Surrogate-model predictions

cubic diamond (C), complex of Ga substituting for C and a H atom at an interstitial site / ML-HSE06 / charge-conserving binding energy for Ga_C(-1) + H_i(-1) → Ga_C–H_i(-2) -1.27 eV
3C-SiC, nearest-neighbor pair of a nickel interstitial and a beryllium atom occupying a silicon site / ML-predicted HSE06 / binding energy (attraction positive) for Be_Si(0) + Ni_i(+1) → Be_Si–Ni_i(+1) 2.01 eV
zinc-blende ZnS, Mg on Zn's site next to a vacancy of S / estimated HSE06 / binding energy evaluated at the valence band's top 0.07 eV
HfO2 [Pca21], Ti on Hf's site next to W on Hf's site / estimated HSE06 / complex binding energy for total charge 0 0.13 eV
bulk 2H-WSe2, nearest-neighbor pair of a W interstitial and S replacing a Se atom / surrogate HSE06 / binding energy for all-neutral constituents 0.18 eV
monoclinic Ga2O3, one Ge atom in place of a host Ga atom directly beside a single C atom replacing O / ML-estimated HSE06 / binding energy of the +1 complex 0.35 eV
zinc-blende GaAs [F-43m], interstitial Be next to interstitial F / ML-estimated HSE06 / charge-conserving binding energy for Be_i(+2) + F_i(-1) → Be_i–F_i(+1) 1.09 eV
θ-Al2O3, interstitial H atom immediately neighbouring C at a site normally held by Al / ML-HSE06 / complex binding energy, C_Al(-1) + H_i(-1) → C_Al–H_i(-2) 1.64 eV
zinc-blende GaP, 1NN complex of Cd substituting for Ga with interstitial N / ML-HSE06 / pair binding energy at total charge 0 0.7 eV
cuprite Cu2O, 1NN complex of substitutional Mg on the Cu site with one Ni atom in an interstitial position / ML-predicted HSE06 / stabilization energy of the pair in Mg_Cu(0) + Ni_i(0) → Mg_Cu–Ni_i(0) 0.37 eV
wurtzite GaN, complex of Mg in place of one Ga atom and substitutional Na on the Ga sublattice / ML-predicted HSE06 / binding energy (positive if they attract) (between neutral defects) 0.82 eV
cubic Y2O3 [Ia-3], nearest-neighbor pair of phosphorus on the yttrium site and cadmium on the yttrium site / ML-HSE06 / binding energy (positive if they attract) (between neutral defects) 2.91 eV
monoclinic ZrO2, Cu in place of one Zr atom next to La at a Zr site / ML-HSE06 / complex binding energy, Cu_Zr(-1) + La_Zr(-1) → Cu_Zr–La_Zr(-2) 0.67 eV
zircon (ZrSiO4), complex of Ca substituting for Si and Y in place of one Zr atom / estimated HSE06 / binding energy for E_F pinned at the valence band's top 0.41 eV
silicon, Ag occupying one Si site and the Li interstitial on neighbouring sites / ML-estimated HSE06 / binding energy (positive if they attract) (Ag_Si(-1) + Li_i(+1) → Ag_Si–Li_i(0)) 0.85 eV
CuAu-type InGaAs2, first-neighbour pair formed by the Ga monovacancy and Mg substituting for In, an ordered alloy / ML-HSE06 / binding energy of the pair in charge state -3 -0.36 eV
α-quartz SiO2, extra Be atom between lattice sites in the first coordination shell of substitutional Ga on the Si site / ML-HSE06 / binding energy, neutral complex from neutral partners 4.52 eV
wurtzite AlN, Cl_N-Li_i complex / ML-predicted HSE06 / binding energy (positive if they attract) (Cl_N(+2) + Li_i(+1) → Cl_N–Li_i(+3)) -0.99 eV
zinc-blende ZnSe [F-43m], Sn on Zn's site next to interstitial C / ML-estimated HSE06 / association energy for Sn_Zn(+2) + C_i(0) → Sn_Zn–C_i(+2) 0.42 eV
rutile SnO2, Mg occupying one Sn site immediately neighbouring the P-on-O substitution / surrogate HSE06 / complex binding energy for total charge +1 3.79 eV
Hf0.5Zr0.5O2 in hafnia's polar orthorhombic form, with Hf and Zr in alternate (001) planes, Sc at a site normally held by Hf as a nearest neighbour of one W atom in place of a host Hf atom / estimated HSE06 / reaction energy gain for Sc_Hf(-1) + W_Hf(+1) → Sc_Hf–W_Hf(0) 0.25 eV
zincite (ZnO), N_O-Sr_Zn complex / estimated HSE06 / reaction energy gain for N_O(+3) + Sr_Zn(0) + h⁺ → N_O–Sr_Zn(+4) 0.37 eV
alpha-quartz GeO2 [P3121], Ca_Ge-Mg_Ge complex / ML-HSE06 / charge-neutral pair binding energy 2.82 eV
2H-MoS2 [P63/mmc], extra, interstitial hydrogen atom beside lanthanum at a molybdenum site / ML-estimated HSE06 / binding energy (Fermi level at the valence band's top) 0.66 eV
SiGe, ordered as zinc blende (the real alloy is random), Mg_Si-H_i pair / surrogate HSE06 / binding energy (positive if they attract) (between neutral defects) 1.69 eV
h-BN [P63/mmc], Al on B's site next to Br on N's site / ML-estimated HSE06 / binding energy of the complex formed via Al_B(0) + Br_N(+2) → Al_B–Br_N(+2) 0.66 eV
anatase TiO2, nearest-neighbor pair of a cobalt interstitial and lanthanum substituting for titanium / ML-estimated HSE06 / binding energy of the complex formed via La_Ti(0) + Co_i(+3) → La_Ti–Co_i(+3) 0.18 eV
germanium, one Al atom in place of a host Ge atom paired with the Na interstitial at nearest-neighbour distance / surrogate HSE06 / pair binding energy for a Fermi level at mid-gap 0.38 eV
zinc-blende InP, Zn_In substitutional defect immediately neighbouring the Ta_In substitutional defect / estimated HSE06 / binding energy evaluated at the valence band's top 0.59 eV
beta-Si3N4 [P63/m], Sr_Si substitutional defect paired with the Al_Si substitutional defect at nearest-neighbour distance / estimated HSE06 / binding energy (positive if they attract) (Al_Si(-1) + Sr_Si(-2) → Al_Si–Sr_Si(-3)) -1.17 eV
fluorite CaF2, Ni_Ca-Ni_i pair / estimated HSE06 / binding energy (positive if they attract) (Ni_Ca(-1) + Ni_i(0) → Ni_Ca–Ni_i(-1)) 1.07 eV
cubic In2O3, Sn on In's site next to interstitial C / estimated HSE06 / binding energy in the neutral charge state 0.21 eV